- Ag2Ga2Sc5 [Cmce, #64]: ML-r2SCAN ħω_p,min 1.62 eV
- Ga4NiRuY2 [Amm2, #38]: ML-r2SCAN ħω_p,min 2.95 eV
- AlRh4Zn2Zr [P4/mmm, #123]: ML-r2SCAN ħω_p,min 3.75 eV
- La3Pd2RhSn3 [P-62m, #189]: ML-r2SCAN ħω_p,min 2.16 eV
- BaBi2Sc2 [Cmcm, #63]: ML-r2SCAN+rVV10 ħω_p,min 0.85 eV
- CrRb3S4 [Fmm2, #42]: ML-r2SCAN+rVV10 ħω_p,min 0.38 eV
- La2HfZrSb4 [P3m1]: ML-r2SCAN ħω_p,min 2.45 eV
- AlRu2Ti [P4/mmm, #123]: ML-r2SCAN ħω_p,min 4.88 eV
- Ag6Ge2Sr [P4/mmm, #123]: ML-r2SCAN ħω_p,min 5.11 eV
- ZrGaMo [Imma]: ML-r2SCAN ħω_p,min 3.76 eV
- CaSb3 [I4/mcm, #140]: ML-r2SCAN+rVV10 ħω_p,min 2.76 eV
- CaHg3 [P63/mmc]: ML-r2SCAN ħω_p,min 5.66 eV
- Ga4NiRuTi3 [C2/m, #12]: ML-r2SCAN ħω_p,min 2.17 eV
- Ca5Li6Sr [Cmmm, #65]: ML-r2SCAN ħω_p,min 4.26 eV
- Al3In12La8MgPd16 [P63/m, #176]: ML-r2SCAN ħω_p,min 2.14 eV
- Co2PdPt6 [C2/m, #12]: ML-r2SCAN ħω_p,min 4.02 eV
- CuGa2Zr [P4/mmm, #123]: ML-r2SCAN ħω_p,min 4.86 eV
- BaFe2Ir4Mn2Ni3P11 [P-3m1, #164]: ML-r2SCAN ħω_p,min 1.21 eV
- CaCo2In3 [Cmcm, #63]: ML-r2SCAN ħω_p,min 1.75 eV
- In3Mg3RhZn2 [P-62m, #189]: ML-r2SCAN ħω_p,min 5.05 eV
- Hf3Pd4Si4 [Immm, #71]: ML-r2SCAN ħω_p,min 1.37 eV
- CdSc4S8 [R-3m]: ML-r2SCAN ħω_p,min 1.59 eV
- CoGa5Rh6 [Cmmm, #65]: ML-r2SCAN ħω_p,min 3.25 eV
- InNi6W [P4/mmm, #123]: ML-r2SCAN ħω_p,min 2.27 eV
- AlCuZr6 [P4/mmm, #123]: ML-r2SCAN ħω_p,min 3.09 eV
- Al3GaMg4ScSr13Zr2 [P-1, #2]: ML-r2SCAN ħω_p,min 1.06 eV
- Bi4Cu2Te [R-3m, #166]: ML-r2SCAN+rVV10 ħω_p,min 3.23 eV
- As4Fe5Hf3 [Pm, #6]: ML-r2SCAN ħω_p,min 0.87 eV
- NbP2SrZn [I-4m2, #119]: ML-r2SCAN ħω_p,min 1.85 eV
- Ba2LaIr [Imm2]: ML-r2SCAN+rVV10 ħω_p,min 1.88 eV
- ZrMn6Fe6 [Cm]: ML-r2SCAN ħω_p,min 1.56 eV
- La2HfBi3TePt [R3m]: ML-r2SCAN+rVV10 ħω_p,min 1.11 eV